Surrogate-model predictions

When divanadium carbide (010) (Pbcn) on silver(111) (Fm-3m) is calculated with ML-estimated r2SCAN+rVV10, the work per unit area to separate the interface into two free surfaces is 2.54 J m⁻².
When tungsten disilicide (101) (I4/mmm) on rubidium oxide (111) (Fm-3m) is calculated with ML-estimated r2SCAN+rVV10 (remark: this method failed a lab check: work of separation), the work per unit area to separate the interface into two free surfaces is 0.77 J m⁻².
When gallium(001) (Cmce) on potassium(110) (Im-3m) is calculated with ML-estimated r2SCAN+rVV10, the work per unit area to separate the interface into two free surfaces is 1.09 J m⁻².
When Ta3B2(100) (P4/mbm) on ceria(110) (Fm-3m) is calculated with ML-estimated r2SCAN+rVV10 (remark: this method failed a lab check: work of separation), the work per unit area to separate the interface into two free surfaces is 2.71 J m⁻².
When titanium monosilicide (110) (Pnma) on K3OI(100) (Pm-3m) is calculated with ML-estimated r2SCAN+rVV10 (remark: this method failed a lab check: work of separation), the work per unit area to separate the interface into two free surfaces is 1.65 J m⁻².
When BaAg5(10-10) (P6/mmm) on YAg(100) (Pm-3m) is calculated with ML-estimated r2SCAN+rVV10, the work per unit area to separate the interface into two free surfaces is 2.57 J m⁻².
When Fd-3m LaRu2(111) on Pn-3m SiC2N4(111) is calculated with ML-estimated r2SCAN+rVV10 (remark: this method failed a lab check: work of separation), the work per unit area to separate the interface into two free surfaces is 1.85 J m⁻².
When zirconium monosilicide (001) (Cmcm) on pentatantalum trisilicide (110) (I4/mcm) is calculated with ML-estimated r2SCAN+rVV10, the work per unit area to separate the interface into two free surfaces is 4.29 J m⁻².
We ran ML-estimated r2SCAN+rVV10 on lead sulfide (110) (Fm-3m) on cadmium tin arsenide (110) (I-42d) and found that its work per unit area to separate the interface into two free surfaces is 0.91 J m⁻².
When R-3m B13C2(01-12) on Fm-3m Au(111) is calculated with ML-estimated r2SCAN+rVV10, the work per unit area to separate the interface into two free surfaces is 2.78 J m⁻².
We ran ML-estimated r2SCAN+rVV10 on I4/mmm TiGa3(112) on R-3 ZnPtF6(01-12) (remark: this method failed a lab check: work of separation) and found that its work per unit area to separate the interface into two free surfaces is 1.46 J m⁻².
When P4/nmm Bi2OS2(001) on Immm LiC(112) is calculated with ML-estimated r2SCAN+rVV10, the work per unit area to separate the interface into two free surfaces is 0.6 J m⁻².